Surrogate-model predictions

At the ML-DFT-HSE06 level, Ge substituting for Ca complexed with an interstitial vanadium atom in CaF₂ (Fm3̄m) shows a binding energy of the complex (neutral pair from neutral constituents, positive = bound) of 2.21 eV.
According to ML-predicted HSE06, Al on W's site next to interstitial H in bulk 2H-WSe2 has a pair binding energy at total charge -1 of 1.13 eV.
At the ML-predicted HSE06 level, the 1NN complex of an interstitial Be atom with a single Ca atom replacing Ga in InGaZnO4 (P2/m) (an ordered alloy) shows a binding energy, neutral complex from neutral partners of 3.54 eV.
According to ML-estimated HSE06, a nearest-neighbor pair of a Cl atom occupying an O site and Ba at a Zr site in monoclinic ZrO2 (remark: shallow levels aren't counted) has a transition level for +4/+3 relative to the VBM of 0.19 eV.
According to ML-estimated HSE06, Si replacing a Hf atom beside substitutional Be on the Hf sublattice in HfZrO4 (Pc) (an ordered alloy) has a binding energy associated with Be_Hf(-2) + Si_Hf(-2) → Be_Hf–Si_Hf(-4) of 0.13 eV.
According to ML-predicted HSE06, P in place of one Ge atom next to interstitial C in α-quartz GeO2 (P3121) has a binding energy for P_Ge(+1) + C_i(-1) → P_Ge–C_i(0) of 1.91 eV.
According to surrogate HSE06, a vacancy on the In site beside an Al_Ga substitution in CuAu-I ordered InGaAs2 (P-4m2) (an ordered alloy) has a neutral-state association energy of 0.14 eV.
At the ML-HSE06 level, the first-neighbour pair formed by a single Na atom replacing Zn and Al occupying one Zn site in ZnTe (F-43m) shows a binding energy, neutral complex from neutral partners of 2.63 eV.
According to ML-predicted HSE06, the Ag_Ga-Be_Ga pair in zinc-blende GaAs (F-43m) has a binding energy of the complex formed via Ag_Ga(-2) + Be_Ga(-1) → Ag_Ga–Be_Ga(-3) of -0.51 eV.
At the ML-HSE06 level, Nb_i [+5] in Y2O3 (bixbyite) shows an activation energy for migration of 1.99 eV.
At the estimated HSE06 level, one K atom in an interstitial position with Si on the Al sublattice as its nearest neighbour in zinc-blende AlAs (F-43m) (remark: shallow levels aren't counted) shows a ε(+2/0) − E_V of 1.88 eV.
According to ML-estimated HSE06, the Ba_Hf-C_i pair in monoclinic HfO2 (remark: shallow levels aren't counted) has an energy of the +2/0 transition below the conduction band bottom of 2.36 eV.
According to surrogate HSE06, a complex of N on the C site and substitutional S on the C sublattice in 3C-SiC (remark: shallow levels aren't counted) has a E_C − ε(+2/+1) of 0.37 eV.
At the surrogate HSE06 level, a nearest-neighbor pair of Zn substituting for Ce and Te on the O site in cubic CeO2 shows an energy released by the reaction Te_O(+4) + Zn_Ce(-2) → Te_O–Zn_Ce(+2) of 3.37 eV.
According to ML-estimated r2SCAN, Ni_i with charge +2 in zinc-blende ZnS has a migration barrier of 0.71 eV.
According to ML-HSE06, a nearest-neighbor pair of a C_i interstitial and silicon substituting for aluminum in θ-Al2O3 (C2/m) has an association energy for Si_Al(+1) + C_i(+2) → Si_Al–C_i(+3) of -0.86 eV.
According to ML-HSE06, the 1NN complex of the P-on-Si substitution with Be occupying one Hf site in HfSiO4 (I41/amd) (remark: shallow levels aren't counted) has a transition level for 0/-1 relative to the VBM of 1.01 eV.
At the ML-predicted HSE06 level, the Fe_Si substitutional defect with Ti occupying one Si site as its nearest neighbour in ZrSiO4 (I41/amd) (remark: shallow levels aren't counted) shows a transition level above valence band (-2/-3) of 5.68 eV.
According to estimated HSE06, As on the Al sublattice and Te substituting for N side by side in wurtzite AlN (remark: shallow levels aren't counted) has a ε(-2/-3) − E_V of 5.56 eV.
At the estimated HSE06 level, B on Ga's site next to Mo on Ga's site in wurtzite GaN shows a stabilization energy of the pair in B_Ga(0) + Mo_Ga(+3) → B_Ga–Mo_Ga(+3) of 0.25 eV.
According to surrogate HSE06, the In_La-V_La complex in A-La2O3 (remark: shallow levels aren't counted) has a ε(0/-1) above the valence band maximum of 1.06 eV.
According to ML-estimated HSE06, N substituting for O and Al occupying one Si site on neighbouring sites in α-quartz SiO2 (P3221) (remark: shallow levels aren't counted) has a -1/-2 ionization level above the VBM of 5.37 eV.
According to ML-estimated HSE06, Be on Ga's site next to interstitial Mn in β-Ga2O3 has a binding energy of the pair in charge state 0 of 1.08 eV.
At the ML-estimated HSE06 level, the Sc_B-Sn_B complex in h-BN shows a binding energy, neutral complex from neutral partners of 0.53 eV.